According to ML-DFT-HSE06, a P_i center in InP (P6_3mc) (remark: further charges may be stable) has a trap level E_t − E_v (0/+1) of 0.7 eV.
According to ML-DD-RSH-CAM, a Gd_Ba center in Ba2Bi2O7 (Imma) (remark: further charges may be stable; 4f levels left out) has a trap level E_t − E_v (0/+1) of 2.3 eV.
According to ML-r2SCAN with HSE06 band edges, interstitial O in Bi2O3 (P23) (remark: further charges may be stable) has a trap level E_t − E_v (0/+1) of 0.9 eV.
At the ML-DD-RSH-CAM level, a Si_Ga center in CuGaSe2 (I-42d) (remark: further charges may be stable) shows a trap level E_t − E_v (0/+1) of 1.9 eV.
According to ML-DFT-HSE06, a Cr_In center in orthorhombic AgInS2 (remark: further charges may be stable) has a trap level E_t − E_v (0/+1) of 0.3 eV.
At the ML-r2SCAN with HSE06 band edges level, a N_O center in Li5TaO5 (C2/c) (remark: further charges may be stable) shows a trap level E_t − E_v (0/+1) of 1.4 eV.
At the ML-DFT-HSE06 level, interstitial O in Na4WO5 (P-1) (remark: further charges may be stable) shows a trap level E_t − E_v (0/+1) of 1.4 eV.
According to ML-DFT-HSE06, a B_S center in ordered MgTe0.75S0.25 (Pmn2_1) (remark: further charges may be stable) has a trap level E_t − E_v (0/+1) of 0.7 eV.
According to ML-DFT-HSE06, a Zn_i center in Zn2C (Fm-3m) (remark: further charges may be stable) has a trap level E_t − E_v (0/+1) of 0.8 eV.
At the ML-r2SCAN with HSE06 band edges level, N on O's site in ZnSn2O5 (Cmcm) (remark: further charges may be stable) shows a trap level E_t − E_v (0/+1) of 0.2 eV.
According to ML-DD-RSH-CAM, a Sn_In center in Ba3In2O6 (I4/mmm) (remark: further charges may be stable) has a trap level E_t − E_v (0/+1) of 3.1 eV.
At the ML-r2SCAN with HSE06 band edges level, a Te_i center in Li8U2HgTe10MoO4 (P4mm) (remark: further charges may be stable) shows a trap level E_t − E_v (0/+1) of 0.5 eV.
At the ML-DFT-HSE06 level, As on Si's site in Sr2Si (Pnma) (remark: further charges may be stable) shows a trap level E_t − E_v (0/+1) of 0.8 eV.
According to ML-DD-RSH-CAM, Ag on Ga's site in InGa3O6 (P-1) (remark: further charges may be stable) has a trap level E_t − E_v (0/+1) of 1.6 eV.
At the ML-r2SCAN+rVV10 with HSE06 band edges level, a V_S center in Sr2CaS3 (P-3m1) (remark: further charges may be stable) shows a trap level E_t − E_v (0/+1) of 2.8 eV.
At the ML-DFT-HSE06 level, a Cl_O center in V2O5 (Cmcm) (remark: further charges may be stable) shows a trap level E_t − E_v (0/+1) of 2.5 eV.
According to ML-DD-RSH-CAM, a V_O center in Sr4Y2O9 (P2_1/c) (remark: further charges may be stable) has a trap level E_t − E_v (0/+1) of 2.4 eV.
At the ML-DFT-HSE06 level, Be on Si's site in SiIn3S4 (Cc) (remark: further charges may be stable) shows a trap level E_t − E_v (0/+1) of 0.3 eV.
At the ML-DD-RSH-CAM level, a V_O center in MoO(SO4) (P2_1/m) (remark: further charges may be stable) shows a trap level E_t − E_v (0/+1) of 1.4 eV.
At the ML-DFT-HSE06 level, a H_i center in Al2TiO5 (Cmcm) (remark: further charges may be stable) shows a trap level E_t − E_v (0/+1) of 3.7 eV.
At the ML-DD-RSH-CAM level, a Br_Se center in Mg2P2Se6 (R-3) (remark: further charges may be stable) shows a trap level E_t − E_v (0/+1) of 1.6 eV.
According to ML-r2SCAN+rVV10 with HSE06 band edges, a Hf_La center in La2Te3 (Fddd) (remark: further charges may be stable) has a trap level E_t − E_v (0/+1) of 1.4 eV.
At the ML-r2SCAN with HSE06 band edges level, Ca on Sr's site in Sr2InNbO6 (P21/c) (remark: further charges may be stable) shows a trap level E_t − E_v (0/+1) of 0.8 eV.
At the ML-r2SCAN with HSE06 band edges level, C on N's site in GaAl3N4 (Pmn21) (remark: further charges may be stable) shows a trap level E_t − E_v (0/+1) of 0.8 eV.
According to ML-DFT-HSE06, a Mo_As center in AlAsO4 (P3_121) (remark: further charges may be stable) has a trap level E_t − E_v (0/+1) of 4.3 eV.
At the ML-r2SCAN+rVV10 with HSE06 band edges level, a S_i center in Ag2CdSnSe3S (Pc) (remark: further charges may be stable) shows a trap level E_t − E_v (0/+1) of 0.2 eV.
According to ML-r2SCAN with HSE06 band edges, an O_i center in NaAc2YSnO7 (Cm) (remark: further charges may be stable) has a trap level E_t − E_v (0/+1) of 0.8 eV.
According to ML-DFT-HSE06, an Er-on-O antisite in Er$_3$B$_5$O$_{12}$ (No. 53) (remark: further charges may be stable; 4f levels left out) has a trap level E_t − E_v (0/+1) of 5.0 eV.
According to ML-DFT-HSE06, a V_O center in Na2MgO4 (I4_1/a) (remark: further charges may be stable) has a trap level E_t − E_v (0/+1) of 0.7 eV.
According to ML-r2SCAN with HSE06 band edges, F on O's site in RbSn2(PO4)3 (R-3) (remark: further charges may be stable) has a trap level E_t − E_v (0/+1) of 4.5 eV.
According to ML-DD-RSH-CAM, a H_i center in CaSb2O6 (P-31m) (remark: further charges may be stable) has a trap level E_t − E_v (0/+1) of 6.1 eV.
According to ML-DD-RSH-CAM, V on Cu's site in Cu2Ga2TeS3 (C2) (remark: further charges may be stable) has a trap level E_t − E_v (0/+1) of 2.1 eV.